Estimates from a network trained on simulations for known or invented materials (not simulated directly):

When cubic ScNiFeGa (F4̄3m, cubic) is calculated with ML-r²SCAN, the mean interband ε2 from 800 to 2500 nm is 41.1.
When Mg6Ag3Ga (P21/m) is calculated with ML-r²SCAN, the mean interband ε2 from 800 to 2500 nm is 61.2.
When Y5AlSn4 (I4/m) is calculated with ML-r²SCAN+rVV10, the mean interband ε2 from 800 to 2500 nm is 25.0.
We ran ML-r²SCAN on Nb3VCr7Cu5S22 (P-6m2) and found that its mean interband ε2 from 800 to 2500 nm is 5.0.
When Mn3Al (I4/mcm) is calculated with ML-r²SCAN, the mean interband ε2 from 800 to 2500 nm is 34.3.
We ran ML-r²SCAN on tetragonal GaNi₁₅Si₄ (P4/mmm, tetragonal) and found that its mean interband ε2 from 800 to 2500 nm is 56.5.
We ran ML-r²SCAN on Ti11Ga6IrAu2 (I4mm) and found that its mean interband ε2 from 800 to 2500 nm is 44.8.
When tetragonal HfNi₅Hg₂ (I4/mmm, tetragonal) is calculated with ML-r²SCAN, the mean interband ε2 from 800 to 2500 nm is 42.7.
When orthorhombic Zr₃CuC (Cmcm, orthorhombic) is calculated with ML-r²SCAN, the mean interband ε2 from 800 to 2500 nm is 38.3.
We ran ML-r²SCAN on tetragonal CaFe₃ (P4mm, tetragonal) and found that its mean interband ε2 from 800 to 2500 nm is 34.8.
We ran ML-r²SCAN on TaMnPt (Fmm2) and found that its mean interband ε2 from 800 to 2500 nm is 42.3.
We ran ML-r²SCAN+rVV10 on monoclinic CuSnAu₂Te₄ (P2/m, monoclinic) and found that its mean interband ε2 from 800 to 2500 nm is 22.3.
When hexagonal Ca₃PdGa₃Ge₂ (P6̄2m, hexagonal) is calculated with ML-r²SCAN, the mean interband ε2 from 800 to 2500 nm is 22.7.
When monoclinic Ba₄RhSe (C2/m, monoclinic) is calculated with ML-r²SCAN+rVV10, the mean interband ε2 from 800 to 2500 nm is 11.9.
We ran ML-r²SCAN on hexagonal Hf₃Zr₂Ge₃ (P6₃/mcm, hexagonal) and found that its mean interband ε2 from 800 to 2500 nm is 24.4.
When cubic InFe₂Pt₂W₂Au₂N (Fm3̄m, cubic) is calculated with ML-r²SCAN, the mean interband ε2 from 800 to 2500 nm is 44.9.
When monoclinic Cu₄Te₅Se (C2/m, monoclinic) is calculated with ML-r²SCAN+rVV10, the mean interband ε2 from 800 to 2500 nm is 42.4.
When tetragonal Ru₂PdGa₄ (I4/mmm, tetragonal) is calculated with ML-r²SCAN, the mean interband ε2 from 800 to 2500 nm is 28.7.
We ran ML-r²SCAN on Ti2RuCu3 (Fddd) and found that its mean interband ε2 from 800 to 2500 nm is 35.9.
When hexagonal BaPd₃ (P6₃/mmc, hexagonal) is calculated with ML-r²SCAN, the mean interband ε2 from 800 to 2500 nm is 23.6.
We ran ML-r²SCAN on cubic V₂MnSn₃Zn₂ (Pn3̄m, cubic) and found that its mean interband ε2 from 800 to 2500 nm is 32.1.
We ran ML-r²SCAN on hexagonal LaMg₂Si₃Ni₃ (P6₃mc, hexagonal) and found that its mean interband ε2 from 800 to 2500 nm is 26.5.
When tetragonal RhHfIr₄Cr₄ (P4/mmm, tetragonal) is calculated with ML-r²SCAN, the mean interband ε2 from 800 to 2500 nm is 54.5.
We ran ML-r²SCAN on orthorhombic CePdIn₄ (Cmcm, orthorhombic) and found that its mean interband ε2 from 800 to 2500 nm is 48.2.